Estimated by a model fitted to DFT

Calculations on Al migration by the interstitial mechanism in HfO2 (space group Pca21) (polar orthorhombic, charge -1) with ML-estimated HSE06 yield a migration barrier of 1.64 eV.
Calculations on S diffusing interstitially in germania (GeO<sub>2</sub>) (space group P4<sub>2</sub>/mnm) (rutile, -2 charge state) with estimated HSE06 yield a migration barrier of 0.62 eV.
Calculations on Mn diffusing interstitially in titanium dioxide (TiO<sub>2</sub>) (space group P4<sub>2</sub>/mnm) (rutile, neutral) with surrogate r2SCAN yield a migration barrier of 0.83 eV.
With surrogate r2SCAN, we obtain for Ta migration by the interstitial mechanism in AlAs (space group F-43m) (zinc-blende, charge +4) a migration barrier of 2.03 eV.
With ML-estimated r2SCAN, we obtain for F diffusing interstitially in disilicon dinitride oxide (Si<sub>2</sub>N<sub>2</sub>O) (space group Cmc2<sub>1</sub>) (orthorhombic, +1 charge state) a migration barrier of 1.35 eV.
With ML-r2SCAN, we obtain for Ta diffusing interstitially in gallium phosphide (GaP) (+5 charge state) a migration barrier of 2.58 eV.
With estimated r2SCAN, we obtain for F migration by the interstitial mechanism in Y2O3 (space group Ia-3) (bixbyite, charge +1) a migration barrier of 2.17 eV.
With ML-estimated HSE06, we obtain for Ti diffusing interstitially in zinc sulphide (ZnS) (space group F-43m) (zinc-blende, +1 charge state) a migration barrier of 1.36 eV.
Calculations on diffusion of the I<sub>O</sub>-V<sub>O</sub> complex in silica (SiO<sub>2</sub>) (space group P3<sub>2</sub>21) (α-quartz, +3 charge state) with estimated HSE06 yield a migration barrier of 3.88 eV.
Calculations on Ru diffusing interstitially in yttrium oxyfluoride (YOF) (space group R-3m) (rhombohedral, neutral) with ML-estimated r2SCAN yield a migration barrier of 1.75 eV.
Calculations on Ag diffusing interstitially in magnesium oxide (MgO) (+2 charge state) with ML-estimated r2SCAN yield a migration barrier of 1.02 eV.
With estimated r2SCAN, we obtain for Pt migration by the vacancy mechanism in TaN (space group P-6m2) (WC-type, on N's site, paired with a vacancy of N) a migration barrier of 4.92 eV.
With surrogate r2SCAN, we obtain for diffusion of the Ca<sub>Si</sub>-V<sub>Si</sub> complex in silicon (Si) (+2 charge state) a migration barrier of 2.22 eV.
Calculations on O diffusing interstitially in gallium arsenide (GaAs) (neutral) with estimated r2SCAN yield a migration barrier of 1.9 eV.
Calculations on diffusion of the Mn<sub>Cd</sub>-V<sub>Cd</sub> complex in cadmium telluride (CdTe) (-1 charge state) with ML-predicted r2SCAN yield a migration barrier of 1.3 eV.
Calculations on Sn diffusing interstitially in gallium antimonide (GaSb) (+2 charge state) with ML-predicted r2SCAN yield a migration barrier of 1.14 eV.
Calculations on Ba diffusing interstitially in calcium fluoride (CaF<sub>2</sub>) (space group Fm-3m) (fluorite-type, +2 charge state) with ML-estimated r2SCAN yield a migration barrier of 2.28 eV.
Calculations on Mo diffusing interstitially in YAG (Y<sub>3</sub>Al<sub>5</sub>O<sub>12</sub>) (space group Ia-3d) (garnet, +1 charge state) with ML-r2SCAN yield a migration barrier of 1.13 eV.
Calculations on diffusion of the K<sub>N</sub>-V<sub>N</sub> complex in zirconium nitride (ZrN) (space group Fm-3m) (rock-salt) with ML-predicted r2SCAN yield a migration barrier of 3.46 eV.
Calculations on Zr migration by the interstitial mechanism in WSe2 (space group P63/mmc) (bulk 2H, charge +2) with estimated HSE06 yield a migration barrier of 1.74 eV.
With ML-HSE06, we obtain for diffusion of the Sn<sub>Zn</sub>-V<sub>Zn</sub> complex in zinc selenide (ZnSe) (neutral) a migration barrier of 1.67 eV.
With surrogate HSE06, we obtain for vanadium diffusing interstitially in silicon carbide (SiC) (space group P6<sub>3</sub>mc) (4H, +2 charge state) a migration barrier of 2.96 eV.
With surrogate r2SCAN, we obtain for Fe diffusing interstitially in beryllium oxide (BeO) (space group P6<sub>3</sub>mc) (wurtzite, +2 charge state) a migration barrier of 1.37 eV.
With ML-r2SCAN, we obtain for Fe diffusing interstitially in SiGe (space group F-43m) (ordered zinc-blende, +2 charge state) a migration barrier of 0.75 eV.
With estimated r2SCAN, we obtain for diffusion of the Ag<sub>Ga</sub>-V<sub>Ga</sub> complex in gallium(III) oxide (Ga<sub>2</sub>O<sub>3</sub>) (space group C2/m) (β-phase, -4 charge state) a migration barrier of 1.98 eV.
With ML-r2SCAN, we obtain for Mn diffusing interstitially in carbon (C) (space group Fd-3m) (diamond-cubic, +3 charge state) a migration barrier of 2.25 eV.
Calculations on diffusion of the W<sub>Ga</sub>-V<sub>Ga</sub> complex in gallium nitride (GaN) (neutral) with surrogate r2SCAN yield a migration barrier of 2.92 eV.
Calculations on Pt diffusing interstitially in hafnium silicate (HfSiO<sub>4</sub>) (space group I4<sub>1</sub>/amd) (zircon-type, +1 charge state) with surrogate r2SCAN yield a migration barrier of 0.79 eV.
Calculations on Cr diffusing interstitially in yttrium fluoride (YF<sub>3</sub>) (space group Pnma) (orthorhombic, +3 charge state) with ML-r2SCAN yield a migration barrier of 1.92 eV.
Calculations on Pt migration by the interstitial mechanism in ZrO2 (space group P42/nmc) (tetragonal, charge 0) with ML-estimated HSE06 yield a migration barrier of 1.76 eV.
With ML-predicted r2SCAN, we obtain for diffusion of the Te<sub>O</sub>-V<sub>O</sub> complex in zirconium silicate (ZrSiO<sub>4</sub>) (space group I4<sub>1</sub>/amd) (zircon-type, +2 charge state) a migration barrier of 3.32 eV.
Calculations on He diffusing interstitially in gold (Au) with estimated r2SCAN yield a migration barrier of 0.17 eV.